Predictions of a model fitted to DFT for known or invented materials

With an ML model of a dielectric-dependent hybrid + SOC, we obtain for CaZr0.75Hf0.25O3/SrHf0.5Ti0.5O3 on a (001) PbSnO3 substrate (remark: this method failed a lab check) an E_v(CaZr0.75Hf0.25O3) - E_v(SrHf0.5Ti0.5O3) of -0.30 eV.
With ML-r2SCAN meta-GGA, we obtain for amorphous Sr71Si21Sc8 oxide (remark: a learned potential made the glass) a formation energy of -3.14 eV per atom.
With ML-r2SCAN+rVV10, we obtain for NaCdI3 (R-3, no. 148) a valence-band hole effective mass of 1.88 mₑ.
With ML-HSE06 + SOC, we obtain for In0.5Ga0.5As0.9375Sb0.0625/In0.4375Al0.4375Ga0.125As0.375P0.125Sb0.5 on a (110) ZnTe substrate (remark: this method failed a lab check) an E_c(In0.4375Al0.4375Ga0.125As0.375P0.125Sb0.5) - E_c(In0.5Ga0.5As0.9375Sb0.0625) of 0.88 eV.
Calculations on Pm-3n Nb3Te(110) on Pnma Ba3GeO(010) with ML-r2SCAN+rVV10 with HSE06 band edges (remark: this method failed a lab check) yield a Schottky barrier Φ_n of 0.44 eV.
Calculations on a HfMg/ZrO2 gate stack with ML-r2SCAN meta-GGA (remark: a learned potential made the glass; this method failed a lab check) yield an effective work function of 3.57 eV.
With ML-HSE06 hybrid DFT, we obtain for Ca2B6O11 (P21/c) a predicted band gap E_g of 7.67 eV.
With ML-r2SCAN meta-GGA, we obtain for Ba3Ta4O12 (P4/mmm, no. 123) a predicted band gap E_g of 0.00 eV.